Estimated by a model fitted to DFT

Formula, Space group, Case, Method, Result
Ge, -, "substitutional Fe on the Ge sublattice diffusing with a Ge vacancy in the 0 charge state, diamond-cubic", estimated HSE06, migration barrier 0.97 eV
HfSiO4, -, "As in interstitial configuration in charge state +1, zircon-type", surrogate HSE06, migration barrier 0.76 eV
polar orthorhombic HfO2, -, Fe(i) carrying total charge 0, ML-predicted r2SCAN, migration barrier 1.57 eV
ZrO2, P42/nmc, "vacancy-mediated Zn diffusion, tetragonal, on Zr's site, paired with a vacancy of Zr, charge -6", ML-r2SCAN, energy barrier for diffusion (excluding formation) 2.56 eV
ZnO, -, "Ti on Zn moving with a neighbouring V_Zn in charge state 0, wurtzite", estimated HSE06, energy barrier for diffusion (excluding formation) 1.52 eV
quartz-type GeO2, -, -2 state of C_int, estimated r2SCAN, migration barrier 1.97 eV
YF3, -, "Pd atom at an interstitial site with charge +2, orthorhombic", ML-estimated r2SCAN, kinetic barrier to long-range diffusion 1.82 eV
zinc-blende ZnTe, -, Ge_Zn + V_Zn complex with charge 0, ML-estimated r2SCAN, rate-limiting migration barrier 1.68 eV
MgO, -, "Ag(i) in the 0 charge state, rock-salt", ML-r2SCAN, migration barrier 0.39 eV
SiC, P63mc, "+2 state of interstitial Ca atoms, 4H", estimated r2SCAN, hopping barrier for long-range diffusion 2.22 eV
LaAlO3, -, "+1 state of Cr in interstitial configuration, rhombohedral", ML-estimated r2SCAN, energy barrier for diffusion (excluding formation) 1.46 eV
ZnSe, F-43m, "vacancy-mediated nickel diffusion, zinc-blende, on Zn's site, paired with a vacancy of Zn, charge -2", estimated r2SCAN, migration barrier 1.4 eV